# Values estimated by a neural network for materials that may not exist

We ran ML-DFT (r2SCAN) on the gallium–palladium anti-site defect pair in Pd5Ga2Ge in Pbam, orthorhombic (charge: 0) and found that its formation energy of a close antisite pair is 1.24 eV.
We ran ML-DFT (r2SCAN) on the iron–manganese anti-site defect pair in Fe3Mn in Fm-3m, cubic (charge: 0) and found that its formation energy of a close antisite pair is -0.20 eV.
When the aluminum–zinc anti-site defect pair in ZnAl2O4 in Fd-3m, cubic (charge: 0) is calculated with ML-DFT (r2SCAN), the formation energy of a close antisite pair is 0.87 eV.
When Pt and Se on each other's sites in LiPtSe in F-43m (charge: 0) is calculated with ML-r2SCAN+rVV10, the formation energy of a close antisite pair is 1.70 eV.
When the carbon–lithium anti-site defect pair in C8H16LiNO in P-1, triclinic (charge: 0) is calculated with ML-DFT (r2SCAN), the formation energy of a close antisite pair is 3.13 eV.
When the arsenic–vanadium anti-site defect pair in VAsO4 in P-1, triclinic (charge: 0) is calculated with ML-r2SCAN+U, the formation energy of a close antisite pair is 1.85 eV.
We ran ML-DFT (r2SCAN) on In and Lu on each other's sites in Lu3InC in R-3m (charge: 0) and found that its formation energy of a close antisite pair is 5.14 eV.
When Cu and Mg on each other's sites in CuMg2TeO6 in P21/c (charge: 0) is calculated with ML-DFT (r2SCAN), the formation energy of a close antisite pair is 0.66 eV.
We ran ML-DFT (r2SCAN) on the magnesium–aluminum anti-site defect pair in Mg2InAlO5 in R3m, rhombohedral (charge: 0) and found that its formation energy of a close antisite pair is 0.10 eV.
When Li and Zr on each other's sites in LiZrO2 in P-3m1 (charge: 0) is calculated with ML-DFT (r2SCAN), the formation energy of a close antisite pair is 1.30 eV.
When the rhenium–silicon anti-site defect pair in BaReSi3 in I4mm, tetragonal (charge: 0) is calculated with ML-DFT (r2SCAN), the formation energy of a close antisite pair is 2.25 eV.
When the germanium–zirconium anti-site defect pair in Zr3GeTe in Cmcm, orthorhombic (charge: 0) is calculated with ML-DFT (r2SCAN), the formation energy of a close antisite pair is 4.11 eV.
When the hafnium–palladium anti-site defect pair in Hf2PdCu6 in P6/mmm, hexagonal (charge: 0) is calculated with ML-DFT (r2SCAN), the formation energy of a close antisite pair is 1.42 eV.
When the magnesium–lead anti-site defect pair in PbMg2 in Fm-3m, cubic (charge: 0) is calculated with ML-DFT (r2SCAN), the formation energy of a close antisite pair is 2.86 eV.
We ran ML-DFT (r2SCAN) on the gadolinium–silicon anti-site defect pair in Ca3Gd3TaSi2O14 in P321, trigonal (charge: 0) and found that its formation energy of a close antisite pair is 3.87 eV.
When the indium–gallium anti-site defect pair in GaIn3Sb4 in P-43m, cubic (charge: 0) is calculated with ML-r2SCAN+rVV10, the formation energy of a close antisite pair is -0.10 eV.
When the calcium–germanium anti-site defect pair in Ca2GeO4 in I4/mmm, tetragonal (charge: 0) is calculated with ML-DFT (r2SCAN), the formation energy of a close antisite pair is 4.87 eV.
We ran ML-DFT (r2SCAN) on Sm and Ni on each other's sites in Sm5Ni3C in P21/m (charge: 0) and found that its formation energy of a close antisite pair is 2.77 eV.
We ran ML-r2SCAN+U on Ce and P on each other's sites in Ce3(PO4)4 in P-1 (charge: 0) and found that its formation energy of a close antisite pair is 3.54 eV.
When the rubidium–sulfur anti-site defect pair in RbCo5S8 in C2/m, monoclinic (charge: 0) is calculated with ML-r2SCAN+rVV10, the formation energy of a close antisite pair is 5.98 eV.
We ran ML-DFT (r2SCAN) on C and Tc on each other's sites in TcC in P-6m2 (charge: 0) and found that its formation energy of a close antisite pair is 12.17 eV.
When the boron–rhodium anti-site defect pair in ScRh2B in P2_1/c, monoclinic (charge: 0) is calculated with ML-DFT (r2SCAN), the formation energy of a close antisite pair is 3.47 eV.
When the cadmium–beryllium anti-site defect pair in CdBeSe2 in I-42d, tetragonal (charge: 0) is calculated with ML-r2SCAN+rVV10, the formation energy of a close antisite pair is 0.30 eV.
When the yttrium–tellurium anti-site defect pair in YAlTe2S in R-3m, rhombohedral (charge: 0) is calculated with ML-r2SCAN+rVV10, the formation energy of a close antisite pair is 5.86 eV.